ML estimates for known or invented materials:

trigonal MoAgAsS (space group P3m1, No. 156), As hopping between interstitial positions, ion charge: 1, path: the easiest
functional: ML-HSE06 on a learned potential's paths
diffusion barrier: 0.50 eV

monoclinic La6Y2SbN7(121) (space group P2/c, No. 13), from the bulk band edges
functional: ML-DFT (r2SCAN)
ionisation energy: 2.51 eV

orthorhombic ordered Hf0.375Zr0.375Ti0.25Bi(013) (space group Pmmn, No. 59)
functional: ML-r2SCAN+rVV10
surface energy σ: 1.07 J/m²

tetragonal HfMn2Ni9 (space group P4/mmm, No. 123)
functional: ML-DFT (r2SCAN)
bare plasma frequency ωpl: 3.81 eV

BaTiO3/Ba0.5Sr0.5Hf0.25Ti0.75O3 heterojunction, coherently strained to (001)-oriented K0.5Ag0.5NbO3
functional: an ML model of a dielectric-dependent hybrid+SOC
remark: this method failed a lab check
conduction band lineup (Ba0.5Sr0.5Hf0.25Ti0.75O3 measured from BaTiO3): 0.07 eV

monoclinic KBeH3 (space group P21/c, No. 14)
functional: ML-DFT (r2SCAN)
hole mass: 2.60 m0

monoclinic BiMnTaO5 (space group C2/c, No. 15)
functional: ML-r2SCAN+U
electron effective mass m*: 1.08 m0

ZnO/Mg0.25Cd0.25Zn0.5O on GaN(0001)
functional: ML-HSE06+SOC
remark: this method failed a lab check
conduction band lineup (Mg0.25Cd0.25Zn0.5O measured from ZnO): -0.26 eV

monoclinic ordered Sc0.125Ga0.875N (space group Cm, No. 8), Mo(Sc)
functional: ML-r2SCAN with HSE06 band edges
remark: further charges may be stable
(0/+) level relative to the valence band maximum: 2.87 eV

tetragonal Nb4WGe5 (space group P4/mmm, No. 123)
functional: ML-DFT (r2SCAN)
bulk modulus: 180 GPa

ZrOs/CdTe(001) stack
functional: ML-r2SCAN with HSE06 band edges
remark: this method failed a lab check
n-type barrier height: 0.40 eV

Cmcm CaAg(001) on Fm-3m CaS(100)
functional: ML-r2SCAN+rVV10 with HSE06 band edges
remark: this method failed a lab check
n-type barrier height: 0.42 eV

AlGaN2(100) [wurtzite (11-20)]/RuP2(010) junction
functional: ML-r2SCAN+rVV10 with HSE06 band edges
valence band lineup (AlGaN2 measured from RuP2): -1.55 eV

La2Mn2O3Se2 (space group I4/mmm)
functional: ML-DFT (r2SCAN)
electron effective mass m*: 1.29 m0

Co(10-10)/Bi2Se3 monolayer junction
functional: ML-r2SCAN+rVV10 with HSE06 band edges
remark: this method failed a lab check
n-type barrier height: -0.58 eV

NdNiGe3 (space group Cmmm), (131) surface
functional: ML-DFT (r2SCAN)
workfunction: 3.88 eV